# Predictions of a model fitted to DFT (not calculations)

formula & space group & theory & result \\
\hline
Sr2YF7 & P2_1/c & ML-HSE06 hybrid DFT & optical dielectric constant 2.25 \\
Ba2ThS4 & Pbam & ML-r2SCAN meta-GGA & r2SCAN electronic dielectric constant 4.87 \\
Ga2AlP3 & I-4m2 & ML-r2SCAN and r2SCAN+rVV10 & optical dielectric constant 8.6 \\
Ba2InRuO6 & P1 & ML-HSE06, on the structure from r2SCANh & high-frequency dielectric constant (HSE06) 5.19 \\